Estimates from a network trained on simulations for possibly hypothetical materials.

When amorphous Si57Al30Sc13 oxide is calculated with ML-r2SCAN (remark: a learned potential made the glass), the predicted Eg including tail states is 4.34 eV.
When amorphous As22Ta13Se48Te17 is calculated with ML-r2SCAN+D3 (remark: a learned potential made the glass), the predicted bandgap without tail states is 1.42 eV.
When amorphous Al68Si20Mg12 oxide is calculated with ML-HSE06 (remark: a learned potential made the glass), the predicted Eg including tail states is 5.27 eV.
When amorphous Ge54S21Se11Si8Sb6 is calculated with ML-r2SCAN+D3 (remark: a learned potential made the glass), the predicted bandgap without tail states is 1.31 eV.
When amorphous Ge54S42Te4 is calculated with ML-r2SCAN+D3 (remark: a learned potential made the glass), the predicted bandgap without tail states is 1.44 eV.
When amorphous Al0.47Si0.27La0.26O0.89N0.5 is calculated with ML-HSE06 (remark: a learned potential made the glass), the predicted Eg including tail states is 4.00 eV.
We ran ML-HSE06 on amorphous As59Te28Ge13 (remark: a learned potential made the glass) and found that its predicted bandgap without tail states is 1.47 eV.
When amorphous Ta2O5-Al2O3-SiO2 (molar ratio 35.2:28.7:36.1) is calculated with ML-r2SCAN (remark: a learned potential made the glass), the predicted Eg including tail states is 3.75 eV.
We ran ML-r2SCAN on amorphous Al2O3-SiO2-Sc2O3 (molar ratio 41.9:45:13.2) (remark: a learned potential made the glass) and found that its predicted Eg including tail states is 4.30 eV.
When amorphous Al2O3-GeO2-Sc2O3 (molar ratio 41.7:48.5:9.8) is calculated with ML-HSE06 (remark: a learned potential made the glass), the predicted Eg including tail states is 4.98 eV.
When amorphous Se75Ge17Te8 is calculated with ML-r2SCAN+D3 (remark: a learned potential made the glass), the predicted bandgap without tail states is 1.62 eV.
We ran ML-r2SCAN+D3 on amorphous As24Sb27Te49 (remark: a learned potential made the glass) and found that its predicted bandgap without tail states is 0.97 eV.
We ran ML-HSE06 on amorphous Al2O3-SiO2-Ta2O5 (molar ratio 30.4:55.1:14.5) (remark: a learned potential made the glass) and found that its predicted Eg including tail states is 5.01 eV.
When amorphous SiO2-Ta2O5-Y2O3 (molar ratio 85.1:8.6:6.3) is calculated with ML-r2SCAN (remark: a learned potential made the glass), the predicted Eg including tail states is 4.16 eV.
When amorphous Al2O3-SrO-GeO2-TiO2 (molar ratio 20.5:37.3:32.5:9.6) is calculated with ML-r2SCAN (remark: a learned potential made the glass), the predicted Eg including tail states is 3.80 eV.
When amorphous Te0.97Mg0.03O1.61N0.24 is calculated with ML-HSE06 (remark: a learned potential made the glass), the predicted Eg including tail states is 2.99 eV.